# Approximate values from a learned model for possibly hypothetical materials

Calculations on SrFeSbO6 (space group P312) with ML-r2SCAN yield a static dielectric constant of 13.

With ML-r²SCAN+rVV10, we obtain for LiErMg₂₇Bi₆Te₂₀ (space group P4̄2₁m) (remark: without LO-TO splitting) a highest phonon wavenumber at q = 0 (without LO–TO splitting) of 328 cm-1.

Calculations on amorphous Ba53Nb47 oxide with ML-r²SCAN+rVV10 (remark: a learned potential made the glass) yield a tensile modulus of 46 GPa.

With ML-r2SCAN, we obtain for HfSi on amorphous SiO2 (remark: a learned potential made the glass) an unrelaxed Wad of 1.4 J/m2.